Surrogate-model predictions

Calculations on cubic LuPd(110)/trirutile ZnSb$_2$O$_6$(101) with ML-r2SCAN+rVV10 (remark: this method failed a lab check: work of separation) yield a separation work of 4.01 J m⁻².
Calculations on bcc Ta(100)/half-Heusler NbFeSb(110) with ML-r2SCAN+rVV10 (remark: this method failed a lab check: work of separation) yield a separation work of 3.42 J m⁻².
With ML-r2SCAN+rVV10, we obtain for Pm-3m ZrIr3(100) on I-4 ZnIn2Se4(100) (remark: this method failed a lab check: work of separation) a separation work of 2.7 J m⁻².
Calculations on L12 NbRh$_3$(110)/cubic Ge(110) with ML-r2SCAN+rVV10 (remark: this method failed a lab check: work of separation) yield a separation work of 4.62 J m⁻².
With ML-r2SCAN+rVV10, we obtain for rhombohedral NiS(11-20)/C15 HfMo$_2$(100) a separation work of 4.21 J m⁻².
Calculations on Fd-3m LaPt2(111) on Cmcm NiB(010) with ML-r2SCAN+rVV10 yield a separation work of 2.87 J m⁻².
Calculations on fcc Al(111)/tetragonal SrCu$_2$O$_2$(100) with ML-r2SCAN+rVV10 (remark: this method failed a lab check: work of separation) yield a separation work of 1.56 J m⁻².
With ML-r2SCAN+rVV10, we obtain for β-Mo$_2$N(101)/trigonal SrMg$_2$Sb$_2$(0001) (remark: this method failed a lab check: work of separation) a separation work of 2.14 J m⁻².
With ML-r2SCAN+rVV10, we obtain for orthorhombic NiSi(001)/cubic Rb$_2$O(100) (remark: this method failed a lab check: work of separation) a separation work of 0.66 J m⁻².
With ML-r2SCAN+rVV10, we obtain for fcc Rh(110)/rock-salt ThP(100) a separation work of 3.62 J m⁻².
Calculations on AlB2-type YSi$_2$(10-10)/chalcopyrite AgGaTe$_2$(103) with ML-r2SCAN+rVV10 (remark: this method failed a lab check: work of separation) yield a separation work of 0.74 J m⁻².
With ML-r2SCAN+rVV10, we obtain for Pm-3m HfRu(100) on Fd-3m ScNi2(111) a separation work of 4.56 J m⁻².